Machine-learning estimates, not calculations

{"compound": "hexagonal lanthana", "system": "Al_La-Ba_La", "method": "ML-predicted hybrid DFT (HSE06)", "association energy for E_F = E_v + E_g/2 (positive = bound) [eV]": 0.28}
{"compound": "aluminum nitride", "system": "Ge_Al-W_Al", "method": "ML-hybrid DFT (HSE06)", "association energy for (Ge_Al-W_Al)′′ from Ge_Al′ + W_Al′ (positive = bound) [eV]": 0.6}
{"compound": "C", "space_group": "Fd-3m", "system": "Al on C's site next to interstitial N", "method": "ML-predicted hybrid DFT (HSE06)", "association energy for (Al_C-Nᵢ)• from Al_C× + Nᵢ• (positive = bound) [eV]": 2.42}
{"compound": "polar orthorhombic hafnia", "space_group": "Pca2₁", "system": "Br_O-Fᵢ", "method": "estimated hybrid DFT (HSE06)", "association energy for (Br_O-Fᵢ)••• from Br_O••• + Fᵢ× (positive = bound) [eV]": 0.95}
{"compound": "wurtzite beryllia", "system": "Crᵢ-Naᵢ", "method": "ML-estimated hybrid DFT (HSE06)", "association energy for E_F = E_v + E_g/2 (positive = bound) [eV]": -0.55}
{"compound": "2H-tungsten diselenide", "system": "Re_W-Ti_W", "method": "ML-estimated hybrid DFT (HSE06)", "association energy for (Re_W-Ti_W)′ from Re_W• + Ti_W′′ (positive = bound) [eV]": 0.81}
{"compound": "gallium(III) nitride", "system": "O_N-Coᵢ", "method": "ML-predicted hybrid DFT (HSE06)", "association energy for (O_N-Coᵢ)•• from O_N• + Coᵢ• (positive = bound) [eV]": -0.56}
{"compound": "3C-silicon carbide", "system": "B_Si-Zr_C", "method": "ML-estimated hybrid DFT (HSE06)", "association energy for (B_Si-Zr_C)• from B_Si′ + Zr_C•• (positive = bound) [eV]": 2.92}
{"compound": "monoclinic gallium(III) oxide", "system": "C_O-Ge_Ga", "method": "surrogate hybrid DFT (HSE06)", "association energy for (C_O-Ge_Ga)• from C_O× + Ge_Ga• (positive = bound) [eV]": 0.35}
{"compound": "monoclinic zirconium dioxide", "system": "V_O-Nᵢ", "method": "ML-hybrid DFT (HSE06)", "association energy for (V_O-Nᵢ)••• from V_O•• + Nᵢ• (positive = bound) [eV]": 0.57}
{"compound": "orthorhombic disilicon dinitride oxide", "space_group": "Cmc2₁", "system": "Ti_Si-Zr_Si", "method": "estimated hybrid DFT (HSE06)", "association energy for (Ti_Si-Zr_Si)× from Ti_Si× + Zr_Si× (positive = bound) [eV]": 0.22}
{"compound": "anatase (titania)", "system": "V_O-Beᵢ", "method": "surrogate hybrid DFT (HSE06)", "association energy for neutral pair from neutral constituents (positive = bound) [eV]": -0.19}
{"compound": "germanium", "system": "Se_Ge-Si_Ge", "method": "ML-hybrid DFT (HSE06)", "association energy for neutral pair from neutral constituents (positive = bound) [eV]": 0}
{"compound": "zircon-type hafnium orthosilicate", "system": "Cl_O-Mg_Hf", "method": "estimated hybrid DFT (HSE06)", "association energy for (Cl_O-Mg_Hf)′′′ from Cl_O′ + Mg_Hf′′ (positive = bound) [eV]": -0.04}
{"compound": "monoclinic ordered Hf₀.₅Zr₀.₅O₂", "space_group": "Pc", "system": "As_O-W_Hf, ordered alloy", "method": "ML-hybrid DFT (HSE06)", "association energy for (As_O-W_Hf)′′′ from As_O′ + W_Hf′′ (positive = bound) [eV]": 0.71}
{"compound": "alpha-aluminum oxide", "space_group": "R3̄c", "system": "F_O-P_Al", "method": "estimated hybrid DFT (HSE06)", "association energy for (F_O-P_Al)′′′′′ from F_O′ + P_Al′′′′ (positive = bound) [eV]": 3.1}
{"compound": "gallium(III) arsenide", "system": "Ag_Ga-V_Ga", "method": "ML-hybrid DFT (HSE06)", "association energy for p-type limit, E_F = E_v (positive = bound) [eV]": 0.95}
{"compound": "zinc-blende Si₀.₅Ge₀.₅", "space_group": "F4̄3m", "system": "As_Si-O_Si, ordered alloy", "method": "ML-estimated hybrid DFT (HSE06)", "association energy for (As_Si-O_Si)• from As_Si• + O_Si× (positive = bound) [eV]": 0.39}
{"compound": "ZnTe", "space_group": "F-43m", "system": "Ca on Zn's site next to interstitial H", "method": "ML-predicted hybrid DFT (HSE06)", "association energy for (Ca_Zn-Hᵢ)• from Ca_Zn× + Hᵢ• (positive = bound) [eV]": 0.27}
{"compound": "monoclinic IGZO", "space_group": "P2/m", "system": "B_In-Mg_In, ordered alloy", "method": "estimated hybrid DFT (HSE06)", "association energy for (B_In-Mg_In)× from B_In× + Mg_In× (positive = bound) [eV]": 0.45}
{"compound": "indium(III) phosphide", "system": "Ga_P-Mg_In", "method": "ML-hybrid DFT (HSE06)", "association energy for (Ga_P-Mg_In)••• from Ga_P•••• + Mg_In′ (positive = bound) [eV]": 1.7}
{"compound": "rhombohedral LAO", "system": "Crᵢ-Niᵢ", "method": "estimated hybrid DFT (HSE06)", "association energy for (Crᵢ-Niᵢ)••••• from Crᵢ••• + Niᵢ•• (positive = bound) [eV]": -0.7}
{"compound": "rutile germania", "system": "Sn_Ge-V_Ge", "method": "ML-estimated hybrid DFT (HSE06)", "association energy for n-type limit, E_F = E_c (positive = bound) [eV]": 0.3}
{"compound": "2H-MoS2", "space_group": "P63/mmc", "system": "Cl on S's site next to Mg on Mo's site", "method": "estimated hybrid DFT (HSE06)", "association energy for (Cl_S-Mg_Mo)′′ from Cl_S× + Mg_Mo′′ (positive = bound) [eV]": 1.68}